Surrogate-model predictions

ML-estimated r2SCAN gives O_i migration in 3C-SiC (q=-2) a migration barrier of 2.78 eV.

ML-estimated HSE06 predicts that Ta_i migration in zinc-blende CdTe (q=+4) has a migration barrier of 1.49 eV.

estimated HSE06 predicts that the I-In pair (I_O–In_Hf) in ordered Hf0.5Zr0.5O2 (space group Pc) (modeled as an ordered alloy) has a binding energy (positive if they attract) (I_O(+1) + In_Hf(-1) → I_O–In_Hf(0)) of 0.72 eV.

ML-predicted HSE06 gives the K-K pair (K_i–K_i) in periclase (MgO) a binding energy (positive if they attract) (K_i(+1) + K_i(+1) → K_i–K_i(+2)) of -0.35 eV.

ML-HSE06 gives the Hf-Te pair (Hf_Si–Te_N) in beta-Si3N4 (remark: shallow levels aren't counted) a transition level below conduction band (0/-1) of 1.48 eV.

surrogate HSE06 predicts that Ga on Al's site next to Li on Al's site in alpha-Al2O3 (space group R-3c) (remark: shallow levels aren't counted) has a transition level above valence band (-1/-2) of 1.5 eV.

ML-estimated HSE06 gives the C-F pair (C_S–F_i) in 2H-WS2 (space group P6_3/mmc) a binding energy (positive if they attract) (C_S(-1) + F_i(-1) → C_S–F_i(-2)) of -0.19 eV.

ML-HSE06 gives Si migration by the interstitial mechanism in Ga2O3 (space group C2/m) (β-phase, charge +2) a migration barrier of 1.1 eV.

estimated HSE06 predicts that the Si-Ni pair (Si_Zn–Ni_i) in cubic ZnTe has a binding energy (positive if they attract) (Si_Zn(0) + Ni_i(0) → Si_Zn–Ni_i(0)) of 0.57 eV.

estimated HSE06 gives the N-Re pair (N_As–Re_Ga) in zinc-blende GaAs a binding energy (positive if they attract) (between neutral defects) of 0.35 eV.

ML-HSE06 gives the Be-Sb pair (Be_Ti–Sb_Ti) in rutile TiO2 (space group P4_2/mnm) (remark: shallow levels aren't counted) a transition level above valence band (+2/+1) of 0.32 eV.

surrogate HSE06 gives the F-Mg pair (F_O–Mg_Sn) in rutile SnO2 (remark: shallow levels aren't counted) a transition level above valence band (0/-1) of 0.9 eV.